Estimated by a model fitted to DFT

| formula | functional | remark | work of separation [J/m²] |
|---|---|---|---|
| Sc(0001) on Ti5Si3(10−10) (Mn5Si3 structure) | ML-r²SCAN+rVV10 | this method has passed no lab check, and failed one on pairs that react | 3.26 |
| Fm-3m TaN(100) on Pm-3m MgPd(110) | ML-r²SCAN+rVV10 | - | 2.05 |
| Pd$_2$B(101) (Pnnm) on TaN(10$\bar{1}$0) (P$\bar{6}$m2) | ML-r²SCAN+rVV10 | - | 1.54 |
| AlP(110) (F$\bar{4}$3m) on Ga$_2$O$_3$(01$\bar{1}$2) (R$\bar{3}$c) | ML-r²SCAN+rVV10 | - | 1.24 |
| Nb$_3$Si(110) (P4$_2$/n) on ZnTe(110) (F$\bar{4}$3m) | ML-r²SCAN+rVV10 | this method failed a lab check: work of separation | 2.21 |
| TiO(20$\bar{1}$) (C2/m) on CuI(110) (F$\bar{4}$3m) | ML-r²SCAN+rVV10 | this method failed a lab check: work of separation | 1.26 |
| MoTe$_2$(0001) (P6$_3$/mmc) on BeSe(111)A (F$\bar{4}$3m) | ML-r²SCAN+rVV10 | - | 0.4 |
| ScSi(001) (Cmcm) on Mg$_2$V$_2$O$_7$(001) (P$\bar{1}$) | ML-r²SCAN+rVV10 | this method failed a lab check: work of separation | 1.46 |
| ZrTe(11$\bar{2}$0) (P$\bar{6}$m2) on CuScO$_2$(10$\bar{1}$0) (P6$_3$/mmc) | ML-r²SCAN+rVV10 | this method failed a lab check: work of separation | 1.09 |
| Zr$_2$Ni(110) (I4/mcm) on ScPt(111) (Pm$\bar{3}$m) | ML-r²SCAN+rVV10 | - | 3.37 |
| Ti$_3$AlC$_2$(0001) (P6$_3$/mmc) on Ti$_2$GaN(0001) (P6$_3$/mmc) | ML-r²SCAN+rVV10 | - | 4.93 |
| TaN(11$\bar{2}$0) (P$\bar{6}$2m) on TiAl(110) (P4/mmm) | ML-r²SCAN+rVV10 | - | 3.64 |
| Imm2 Cu2GeTe3(101) on P-3m1 TiTe2(0001) | ML-r²SCAN+rVV10 | - | 0.4 |
| Zr$_5$Ge$_3$(10$\bar{1}$0) (P6$_3$/mcm) on PtO$_2$(010) (Pnnm) | ML-r²SCAN+rVV10 | this method failed a lab check: work of separation | 5.9 |
| LaTe(100) (Fm$\bar{3}$m) on NbAs(101) (I4$_1$md) | ML-r²SCAN+rVV10 | - | 1.99 |
| WSe$_2$(0001) (P6$_3$/mmc) on MgPdF$_6$(0001) (R$\bar{3}$) | ML-r²SCAN+rVV10 | - | 0.46 |
| W(110) (Pm$\bar{3}$n) on Cr(110) (Im$\bar{3}$m) | ML-r²SCAN+rVV10 | - | 4.37 |
| SiSe$_2$(110) (Ibam) on SrHfO$_3$(010) (Pnma) | ML-r²SCAN+rVV10 | - | 0.38 |
| PdSb$_2$(100) (Pa$\bar{3}$) on Sr$_2$Nb$_5$O$_9$(001) (P4/mmm) | ML-r²SCAN+rVV10 | - | 1.12 |
| Fm-3m LaMg3(111) on Pm-3m HoMg(110) | ML-r²SCAN+rVV10 | - | 1.73 |
| SiTe$_2$(10$\bar{1}$0) (P$\bar{3}$m1) on Nd$_2$O$_3$(0001) (P$\bar{3}$m1) | ML-r²SCAN+rVV10 | this method failed a lab check: work of separation | 0.47 |
| ZrSiSe(001) (P4/nmm) on V$_2$Se$_9$(110) (C2/c) | ML-r²SCAN+rVV10 | this method failed a lab check: work of separation | 0.24 |
| P6422 TaSi2(0001) on P4/mmm TiAl(110) | ML-r²SCAN+rVV10 | - | 4.06 |
| Ni$_5$Ge$_3$(100) (C2) on YSi$_2$(10$\bar{1}$0) (P6/mmm) | ML-r²SCAN+rVV10 | - | 3.43 |
| MgB$_4$(001) (Pnma) on AlTaO$_4$(001) (Pbcn) | ML-r²SCAN+rVV10 | - | 1.39 |
| Pnma TiB(101) on Pnnm InS(100) | ML-r²SCAN+rVV10 | this method failed a lab check: work of separation | 3.1 |
| TiN(100) (Fm$\bar{3}$m) on ZnIn$_2$Se$_4$(100) (I$\bar{4}$) | ML-r²SCAN+rVV10 | this method failed a lab check: work of separation | 0.62 |
| LaZn(110) (Pm$\bar{3}$m) on SiO$_2$(10$\bar{1}$0) (P3$_2$21) | ML-r²SCAN+rVV10 | this method failed a lab check: work of separation | 3.23 |
| Co$_2$Si(100) (Pnma) on HfZrO$_4$(001) (P2$_1$) [ferroelectric hafnia (100)] | ML-r²SCAN+rVV10 | this method failed a lab check: work of separation | 2.12 |
| Hf$_2$Si(001) (I4/mcm) on RbCl(100) (Fm$\bar{3}$m) | ML-r²SCAN+rVV10 | this method failed a lab check: work of separation | 0.49 |
| YB$_4$(110) (P4/mbm) on V$_2$MoO$_8$(010) (Cmm2) | ML-r²SCAN+rVV10 | this method failed a lab check: work of separation | 2.82 |
| Ti$_5$Si$_3$(0001) (P6$_3$/mcm) on K$_3$OI(100) (Pm$\bar{3}$m) | ML-r²SCAN+rVV10 | this method failed a lab check: work of separation | 1.87 |